Every entry in this file is a machine-learned estimate of what the listed functional would return, not a calculated or measured result. Some random noise has been added.

Checked the ML-r²SCAN segregation energy (final minus initial energy as the dopant leaves the semiconductor interior for the best interface site) for S substituting for Si where Zr3In meets Si(001) (remark: an idealized interface) and got -3.5 eV.
The ML-HSE prediction for the binding energy of the complex for neutral pair from neutral constituents (energy released on pairing) of Ti on Zn's site next to interstitial Nb in zinc-blende ZnSe (F-43m) is about 2.2 eV.
Question: For the amorphous Al0.8Y0.2O1.5/Ge(001) heterointerface hosting Sb substituting for Ge (remark: an idealized interface; a learned potential made the glass), what is the minimum segregation energy (interface minus semiconductor interior, at the most favourable site) in ML-r²SCAN? Answer: -0.1 eV.
As for interstitial Cu sitting between the WSi2 film and the SiGe(001) surface (remark: an idealized interface), the segregation energy (best interface site versus semiconductor bulk, negative values favour pile-up) with ML-r²SCAN comes out at -1.7 eV.
ML-HSE | an interstitial Mn atom complexed with an interstitial Na atom in Ge | complex binding energy (positive = bound) for neutral defects | 0.87 eV
Method: ML-r2SCAN+rVV10; property: relaxed work of separation (impurity left on the energetically preferred surface); structure: the Cu(111)/Ta2C(01-12) stack with an amount of C equivalent to 0.75 ML between the layers (remark: this method has passed no lab check, and failed one on pairs that react); value: about 2.9 J m⁻².
Applied to a film of Au(001) on V-ended VB2(0001) with an amount of Mg equivalent to 0.82 ML at the interface (remark: this method has passed no lab check, and failed one on pairs that react), ML-r2SCAN+rVV10 gives the relaxed separation energy per unit area as 3.01 J m⁻².
Applied to Ti on N's site next to interstitial Pt in Si2N2O (Cmc21), ML-HSE gives the binding energy E_b (energy released on pairing) for neutral pair from neutral constituents as 6.17 eV.
The complex binding energy for neutral pair from neutral constituents (positive = bound) for the nitrogen–iron complex (N_{O}–Fe_{i}) in wurtzite BeO (#186), according to ML-HSE, is about 7.0 eV.
In ML-r²SCAN, the interfacial segregation energy (energy at the preferred interface site, taking the semiconductor interior as zero) associated with a substitutional Al atom at the interface of Hf2Si on Ge(001) (remark: an idealized interface) is -1.00 eV.
Density functional theory with ML-HSE puts the binding energy (positive if bound) for neutral pair from neutral constituents for a pair made of cobalt at an interstitial site and substitutional nitrogen on the oxygen site in anatase TiO$_2$ (I4$_1$/amd) at 2.7 eV.
Note on Ru on Ge's site next to Sb on Ge's site in diamond-cubic Ge (Fd-3m): association energy (neutral pair from neutral constituents, energy cost of separating the pair) with ML-HSE is about 0.5 eV.
In ML-r²SCAN, the dopant segregation energy associated with the Cu/SiGe(110) interface with a single Li interstitial (remark: an idealized interface) is about -1.0 eV.
The short answer is that the ML-r²SCAN work of separation after relaxation for a film of Sb(0001) on ZnO(10-10) with O at a coverage of 1.33 ML at the interface (remark: not checked against measurements) is 0.35 J m⁻².
Based on ML-HSE, the attachment energy (one extra neutral interstitial joining a neutral cluster, positive if bound) for a vacancy whose nearest neighbours include three Sb in diamond-cubic Ge after capturing an interstitial B atom is estimated at about 3.5 eV.
Method: ML-r²SCAN; property: dopant segregation energy; structure: the Lu/Si(001) heterointerface hosting substitutional N on the Si site (remark: an idealized interface); value: about -3.0 eV.
The value we adopt for the ML-HSE association energy (energy cost of separating the pair) for neutral pair from neutral constituents of a defect pair of a Mo substitutional and a Pt substitutional (MoGe–PtGe) in α-germanium is 0.8 eV.
